rhombohedral KInS$_2$ in R-3c, #167
functional: ML-HSE06
ε$_∞$: 5.00

Zr3O3N2 in C2
functional: ML-r2SCAN
ε(0): 19.7

trigonal CS$_2$ in P-3m1, #164
functional: ML-r2SCAN and r2SCAN+rVV10
ε(0): 6.7

YMg2In in Fm-3m, Mg and In on each other's sites, charge: 0
functional: ML-r2SCAN
swap energy ΔE$_{swap}$ for two nearby atoms: 0.58 eV

KMgPO4·6H2O in Pmn21
functional: ML-r2SCAN+rVV10
E$_f$: -1.54 eV/atom

Sc3Pd2Al7 in R-3m
functional: ML-r2SCAN
plasma energy: 3.95 eV

ZrNiGe in F-43m
functional: ML-r2SCAN
ε(0): 23.9

amorphous SiAlON (25.2 at.% Si, 12.4 at.% Al, 49.3 at.% O and 13.1 at.% N)
functional: ML-r2SCAN with HSE06's shift
remark: a learned potential made the glass; this method failed a lab check
predicted Tauc-plot optical bandgap: 5.78 eV